ML estimates for known or invented materials.

ML-r2SCAN run on Sc8RhAg2 (space group C2/m) finished: intensity reflection coefficient at 550 nm = 48.4 %
ML-r2SCAN run on Ta5TiNb2Sn2 (space group #12) finished: intensity reflection coefficient at 550 nm = 53.5 %
ML-r2SCAN run on Y4Al2Fe17Si2B6 (space group #166) finished: intensity reflection coefficient at 550 nm = 50.6 %
ML-r2SCAN run on Li9Mn3NbFe3 (space group #225) finished: intensity reflection coefficient at 550 nm = 59.3 %
ML-r2SCAN run on Ta6Fe20Co2Si4B3 (space group P-42m) finished: intensity reflection coefficient at 550 nm = 55.1 %
ML-r2SCAN+rVV10 run on Eu2Ce2O (space group #123) finished: intensity reflection coefficient at 550 nm = 54.7 %
ML-r2SCAN run on SrMgGaIn2 (space group I-4m2) finished: intensity reflection coefficient at 550 nm = 59.8 %
ML-r2SCAN run on V5Nb4Pd (space group #123) finished: intensity reflection coefficient at 550 nm = 57.9 %
ML-r2SCAN run on Y4RhSe2S (space group #10) finished: intensity reflection coefficient at 550 nm = 30.7 %
ML-r2SCAN+rVV10 run on HgLa2SnO (space group #123) finished: intensity reflection coefficient at 550 nm = 49.5 %
ML-r2SCAN run on Zr5Ca (space group #189) finished: intensity reflection coefficient at 550 nm = 60.3 %
ML-r2SCAN run on YbMn2Si2 (space group I4/mmm) finished: intensity reflection coefficient at 550 nm = 50.0 %